# Machine-learning estimates for possibly hypothetical materials (not simulated directly)

Compound & Space group & System & Method & Formation energy [eV] \\
\hline
cadmium indium oxide (CdIn$_2$O$_4$) & P4$_1$22 & neutral O vacancy defect, O-rich & ML-r2SCAN & 3.62 \\
Ti$_2$GaSi & Pmma & neutral Si vacancy defect, Si-rich & ML-r2SCAN & 2.13 \\